formula	space group	theory	result
KCaAsO4	Cmcm	ML-HSE06	predicted minimum vertical band gap in the presence of SOC 5.79 eV
Co2AlSi2	P-4c2	ML-r2SCAN	longitudinal wave velocity 7.67 km s⁻¹
Y3PtIr2La6	Amm2, #38	ML-r2SCAN	smallest principal Drude plasma energy ħω_p 1.93 eV
CrInF6	R-3	ML-HSE06	sub-gap reflectivity R 0.0443
VLaAc2Ba6As2O18	P-1, #2	ML-r2SCAN	transverse wave speed c_T 2.48 km s⁻¹
VFeSc2	P4/mmm	ML-r2SCAN	ρλ 15.5 ×10⁻¹⁶ Ω m²
ScNi4	I4/m, #87	ML-r2SCAN	C12 135 GPa
Fr2NaMoCl6	Fm-3m	ML-r2SCAN+U+rVV10	energy of formation including the spin-orbit interaction -1.93 eV atom⁻¹